# Predictions of a model fitted to DFT for known or invented materials

[ML-DFT (r2SCAN)] (100) La4Sc3AlO12 surface in P21/c, no. 14, from the bulk band edges: ionization potential = 6.00 eV
[ML-hybrid DFT (HSE06)] (110) MgAg2V4O12 surface in P4/nbm, no. 125, from the bulk band edges: ionization potential = 7.62 eV
[ML-hybrid DFT (HSE06)] (10-14) ZnScGaZrN4 surface in R3m, no. 160, from the bulk band edges: ionization potential = 4.66 eV
[ML-DFT (r2SCAN)] (01-1) C15H17N3O4 surface in P-1, no. 2, from the bulk band edges: ionization potential = 5.38 eV